{"compound": "Sc4SiGe2", "space_group": "No. 122", "method": "ML-r2SCAN", "σ_abs/V for a small spherical nanoparticle in water at λ = 400–700 nm [μm²/μm³]": 15.2}
{"compound": "GdPMn", "space_group": "Pnma", "method": "ML-r2SCAN", "maximum spin moment within an atomic sphere [μB]": 7.02}
{"compound": "orthorhombic perovskite potassium manganese fluoride", "space_group": "No. 62", "method": "ML-r2SCAN+U", "lattice vibrational free energy at 298 K [meV atom⁻¹]": -8}
{"compound": "CdPb2O2IBr", "space_group": "No. 8", "method": "ML-r2SCAN+rVV10 shifted to the HSE06 gap", "theoretical maximum power conversion efficiency of a 0.5 μm thick solar cell from direct absorption [%]": 1.9}